Surrogate-model predictions

[surrogate r2SCAN+rVV10] orthorhombic Cu3Sn(100)/CsCl-type TmTl(110) interface: interface separation energy = 2.09 J m⁻²
[surrogate r2SCAN+rVV10] C15 LuIr2(100)/orthorhombic HfTe5(010) interface: interface separation energy = 1.71 J m⁻²
[surrogate r2SCAN+rVV10] Pm-3m NbO(100) on F-43m ScNiBi(110) (remark: this method failed a lab check: work of separation): interface separation energy = 2.43 J m⁻²
[surrogate r2SCAN+rVV10] antifluorite K2Te(111)/antifluorite K2S(111) interface: interface separation energy = 0.25 J m⁻²
[surrogate r2SCAN+rVV10] cubic HfW2(100)/hexagonal GaN(10-10) interface (remark: this method failed a lab check: work of separation): interface separation energy = 3.51 J m⁻²
[surrogate r2SCAN+rVV10] cubic FeCo(110)/cubic Ti2C(110) interface: interface separation energy = 3.47 J m⁻²
[surrogate r2SCAN+rVV10] hexagonal WC(10-10)/orthorhombic In4Te3(010) interface (remark: this method failed a lab check: work of separation): interface separation energy = 0.82 J m⁻²
[surrogate r2SCAN+rVV10] hexagonal Pt2Si3(0001)/trigonal NiTe2(0001) interface: interface separation energy = 1.62 J m⁻²